# Surrogate-model predictions for known or invented materials

[ML-r2SCAN+rVV10 with HSE06 band edges] lanthanum scandate (010) (orthorhombic perovskite structure) with a cerium (111) overlayer: φ_Bn = 1.8 eV
[ML-r2SCAN+rVV10 with HSE06 band edges] magnesium chloride (0001) on an YNiBi (110) substrate: band offset VBM(MgCl₂) − VBM(YNiBi) = -5.9 eV
[ML-r2SCAN+rVV10] amorphous Zr58Hf20Ba15Sc7 oxide (remark: a learned potential made the glass): E = 112 GPa
[ML-HSE06] SrAc2O4 (Cmce): estimated bandgap = 4.1 eV
[ML-r2SCAN with HSE06 band edges] zinc gold fluoride ZnAu₂F₈ (P2₁/c, monoclinic), lithium at the zinc position (remark: further charges may be stable): acceptor ionization energy (0/−1) = 1.4 eV
[ML-r²SCAN] silicon titanium oxynitride glass (Si₀.₅₉Ti₀.₄₁O₁.₄₃N₀.₃₈) (remark: a learned potential made the glass): estimated band gap including tail states = 2.1 eV
[ML-r²SCAN] strontium iridium aluminum silicide SrIrAl₄Si₂ (P4/mmm, tetragonal): rigidity modulus = 60 GPa
[ML-r²SCAN] ZnAgPO₄ (R3, rhombohedral): effective mass of electrons = 0.5 mₑ
[ML-r²SCAN] H in the Cu matrix (T = 750 K): free energy of grain boundary segregation = -0.2 eV
[ML-r²SCAN] Ta₀.₄₇Ti₀.₃₃B₀.₂ glass (remark: a learned potential made the glass; the modulus is about 15% above a fully relaxed glass's): E = 151 GPa
[ML-r2SCAN+U] Bi₃Ta₄CeRa₈O₂₄ (P1̄, triclinic) (remark: without LO-TO splitting): highest optical phonon frequency at Γ = 791 1/cm
[ML-r²SCAN] SrCuVO4F (C2/c): rigidity modulus = 34 GPa
[ML-r2SCAN with HSE06 band edges] yttrium aluminum phosphide YAl₇P₈ (Cm, monoclinic), hydrogen interstitial, defect formation energy minimized over growth conditions (remark: further charges may be stable): ΔH_f (E_F = E_VBM + E_g/2) = 1.3 eV
[ML-r2SCAN+rVV10 with HSE06 band edges] monolayer PtSe2 on Al(110) (remark: this method failed a lab check): φ_Bn = 0.9 eV
[ML-HSE06] Pt₂Pd₇Ca₂BaO₁₆ (Pmma, orthorhombic): estimated bandgap = 0.1 eV
[ML-r2SCAN+rVV10 with HSE06 band edges] ML bismuth oxychloride/niobium nitride (100) interface (remark: this method failed a lab check): φ_Bn = -0.6 eV